Machine-learning estimates, not calculations

We ran ML-HSE on Ag_i diffusion in rutile titanium dioxide (3+ charge state) and found that its migration barrier is 0.81 eV.